Estimates, from a fitted model

ML-estimated band gap energy [eV]:
Na₂Mn₂Se₅ = 1.10
Tm0.8Yb0.2VO4 = 3.64
SnZr₀.₄₉Ti₀.₅₁Se₃ = 0.73
AgGeP = 1.08
Zn₂In₂Se₅ = 1.98
La₄Mn(SbS₅)₂ = 1.55
La₁.₄Nd₀.₆O₃ (space group C2/m) = 4.97
TbPSe₂O₂ = 2.84
Rb₃La(VO₄)₂ = 3.77
Cd₀.₉₄Hg₀.₀₆Se = 1.48
Sr5Si2C2O13 = 6.52
Ti₀.₀₆Cr₀.₉₄Cl₃ = 1.97
Tl₂Se₂.₆Te₀.₄ = 0.95
Ba₁.₉₈Ca₀.₀₂NiWO₆ = 3.21
Na₂Ga₂SiS₆ = 3.64
Cs₂AgBi₀.₁₄Sb₀.₈₆Br₆ = 2.14